# Surrogate-model predictions for possibly hypothetical materials

Crystal & Symmetry & System & Theory & Remark & Result \\
\hline
Nb3Pb on InAs(001) & - & - & ML-r²SCAN with HSE06 band edges & this method failed a lab check & n-type barrier height -0.4 eV \\
SrTcN3 & C2/c & - & ML-r²SCAN, without spin-orbit coupling, over all directions & - & electron band mass 3 m_e \\
tetragonal SnZn$_{2}$La$_{5}$ & I4/mcm & - & ML-r²SCAN & - & shear modulus G 17 GPa \\
cubic Bi$_{5}$S$_{8}$ & F$\bar{4}$3m & (111) surface & ML-RPBE & - & DFT (RPBE) adsorption energy for O* 1.6 eV \\
trigonal Bi$_{2}$Mg$_{2}$Eu & P$\bar{3}$m1 & - & ML-r²SCAN & - & bulk elastic modulus 38 GPa \\
tetragonal LaOF(100)/monoclinic Al$_{2}$O$_{3}$(100) & - & - & ML-r²SCAN+rVV10 with HSE06 band edges & - & valence band offset (LaOF relative to Al$_{2}$O$_{3}$) 0.4 eV \\
orthorhombic InLiS$_{2}$ & - & - & ML-r²SCAN & - & formation enthalpy -1.1 eV/atom \\
CuBi3 & R-3m & - & ML-r²SCAN+rVV10 & - & intraband plasma frequency 7.1 eV \\